Neural-network predictions for real and hypothetical materials (not calculations).

1. Cu2 S4 Ta1 Tl1 in Pccm: ML-HSE06 predicted energy band gap 2.3 eV
2. Hg₀.₃₇₅Zn₀.₆₂₅S₀.₃₁₂₅Se₀.₆₈₇₅/InGaAs (62.5% In) heterojunction on a (001) InP substrate: ML-HSE06+SOC (remark: this method failed a lab check) valence band lineup (Hg₀.₃₇₅Zn₀.₆₂₅S₀.₃₁₂₅Se₀.₆₈₇₅ measured from In₀.₆₂₅Ga₀.₃₇₅As) -0.6 eV
3. F1 Li1 in P2₁/m: ML-r2SCAN shear modulus 38 GPa
4. Zr-terminated 211 MAX-type Zr₂SnC(0001) with an Al(001) overlayer: ML-r2SCAN+rVV10 (remark: this method failed a lab check) ideal work of separation (W_sep) 3.7 J/m2
5. Cu19 Pd13 in Fm3̄m: ML-r2SCAN predicted energy band gap 0.0 eV
6. SiGe (31.25% Ge)/SiGe (25% Ge) heterojunction on a (001) Si₀.₅₉Ge₀.₄₁ substrate: ML-HSE06+SOC (remark: this method failed a lab check) valence band lineup (Si₀.₆₈₇₅Ge₀.₃₁₂₅ measured from Si₀.₇₅Ge₀.₂₅) 0.0 eV
7. Li1 Mo1 Zn3 (101̄) in P2₁/m: ML-r2SCAN vacuum work function 3.6 eV
8. Na2HoSe3 in P63/mmc, Ho migration by the interstitial mechanism, path: the easiest: ML-r2SCAN+rVV10 on a learned potential's paths migration energy barrier 1.1 eV
9. Ni4 S5 in I4̄2m: ML-r2SCAN+rVV10 bulk modulus B0 91 GPa
10. Pb2SnSe3 in P2/c: ML-HSE06 predicted energy band gap 0.5 eV
11. Ge1 O6 Rh2 in P2₁/c, Rh vacancy (V(Rh)), under the most favorable growth conditions for the defect: ML-r2SCAN with HSE06 band edges (remark: further charges may be stable) E_form (EF at midgap) 4.4 eV
12. Y3HfAl8 in R3m: ML-r2SCAN Drude plasma frequency 2.9 eV
13. Ge/SiGe (50% Ge) heterojunction on a (110) GaAs substrate: ML-HSE06+SOC (remark: this method failed a lab check) valence band lineup (Ge measured from Si₀.₅Ge₀.₅) 0.3 eV
14. InGaP (31.25% In)/InGaAs (31.25% In) heterojunction on a (001) AlAs₀.₈₁₂₅Sb₀.₁₈₇₅ substrate: ML-HSE06+SOC (remark: this method failed a lab check) valence band lineup (In₀.₃₁₂₅Ga₀.₆₈₇₅P measured from In₀.₃₁₂₅Ga₀.₆₈₇₅As) -0.3 eV
15. film of ZrAl₃(001) [I4/mmm] on BN(0001) [P6₃/mmc]: ML-r2SCAN+rVV10 (remark: this method failed a lab check) separation work 0.4 J/m2
16. Si8 Sr1 in P3̄m1: ML-r2SCAN, quasi-harmonic to first order r2SCAN-calculated average linear thermal expansivity at T = 300 K 6 ×10⁻⁶ K⁻¹
17. Hg1 Mg1 O2 in R3̄m, temperature: 300: ML-r2SCAN lattice contribution to the thermal conductivity at 300 K (directional average, single isotope per element, r2SCAN + BTE) 24 W/m-K
18. amorphous 39.1Al₂O₃–29.1Sc₂O₃–13.6Y₂O₃–18.2ZrO₂ (mol%): ML-r2SCAN+rVV10 (remark: a learned potential made the glass) density (d) 4.0 g cm⁻³
19. Ca4 La3 Sb6 V3 in P2₁3: ML-r2SCAN+rVV10 bulk modulus B0 55 GPa
20. amorphous Zr₀.₃₉Hf₀.₂₉Si₀.₁₇Al₀.₁₅O₁.₆₅N₀.₁₈₃: ML-r2SCAN+rVV10 (remark: a learned potential made the glass) density (d) 6.0 g cm⁻³
21. Ag1 As3 Rb2 Se3 in P1: ML-r2SCAN clamped-ion dielectric permittivity ε(∞) 5.5
22. SrSnGe3O9 in P-6c2, (11-22) surface: ML-r2SCAN ionization potential (IP) 6.5 eV
23. SPd2 in I4/mmm: ML-r2SCAN bulk modulus B0 128 GPa
24. Li4Si5As4P2 in P21/c: ML-r2SCAN+rVV10 me* 0.5 mₑ
25. GdMgTiAlV4O13 in P1: ML-r2SCAN me* 8 mₑ
26. GaN(101̄0) with a PdH overlayer: ML-r2SCAN with HSE06 band edges (remark: this method failed a lab check) ΦBn 1.1 eV
27. Al1 Na1 O2 in P6₃/mmc, at a temperature of 300 K: ML-r2SCAN isotopically pure lattice thermal conductivity 24 W/m-K
28. In₀.₁₈₇₅Ga₀.₈₁₂₅As₀.₃₁₂₅Sb₀.₆₈₇₅/AlGaAs (56.25% Al) heterojunction on a (001) In₀.₅Ga₀.₅P substrate: ML-HSE06+SOC (remark: this method failed a lab check) conduction band lineup (Al₀.₅₆₂₅Ga₀.₄₃₇₅As measured from In₀.₁₈₇₅Ga₀.₈₁₂₅As₀.₃₁₂₅Sb₀.₆₈₇₅) 0.3 eV
29. monolayer SnSe2 on NiSi2(111): ML-r2SCAN+rVV10 with HSE06 band edges (remark: this method failed a lab check) ΦBn 0.0 eV
30. rock salt-type NaF(001) with a Cd(0001) overlayer: ML-r2SCAN+rVV10 (remark: this method failed a lab check) ideal work of separation (W_sep) 0.3 J/m2
31. Al9 B3 Ba4 Ga1 O3 in P1̄: ML-HSE06 predicted energy band gap 0.0 eV
32. Ga3 Nb5 in I4/mcm: ML-r2SCAN Drude plasma frequency 2.8 eV